{"formula": "cubic ZrIr3(100)/cubic cadmium selenide (100) stack", "xc": "ML-r²SCAN+rVV10", "remark": "this method failed a lab check", "work of separation W_sep [J/m^2]": 2.75}
{"formula": "tetragonal LaZnGa3", "sg": "I4mm", "case": "(110) surface plane", "xc": "ML-DFT-r2SCAN", "E_surf [J/m^2]": 1.00}